BiHfSe3Cl in #66 | ML-r2SCAN+rVV10 | estimated band gap 1.22 eV
BaSrSnB12C2 in #225 | ML-r2SCAN | electronic permittivity 9.7
BaSi2O2As2 in #60 | ML-HSE06 | electronic permittivity 5.32
tetragonal RuIn3(001) on monoclinic ZnWO4(010) | ML-r2SCAN+rVV10 (remark: this method failed a lab check) | work of separation 0.70 J/m²
Ba2Zn4Al3Sn in #115 | ML-r2SCAN | bulk modulus 51.0 GPa
GaAs0.5625Sb0.4375/Zn0.3125Cd0.6875Se interface, pseudomorphic on InP(001) | ML-HSE06 + spin-orbit coupling (remark: this method failed a lab check) | hole barrier from the first layer into the second 1.17 eV
ZrSi2-type HfGe2(010) on tetragonal Cu2HgGeS4(001) | ML-r2SCAN+rVV10 (remark: this method failed a lab check) | work of separation 1.78 J/m²
amorphous As11Ge10Sb6Te73 | ML-r2SCAN+D3 (remark: a learned potential made the glass) | formation energy 0.09 eV/atom
K(110) on NaCl(001) (rock salt structure) | ML-r2SCAN+rVV10 with HSE06 band edges | electron barrier 0.93 eV
Ag2CdSnSeS3 in #8, Zr_Cd center | ML-HSE06 (remark: further charges may be stable) | transition level above valence band (0/-1) 1.47 eV
BaMnP14 in #62 | ML-HSE06 | estimated band gap 1.72 eV
OsSb electrode on a-ZrO2 | ML-r2SCAN (remark: a learned potential made the glass; this method failed a lab check) | effective work function 4.54 eV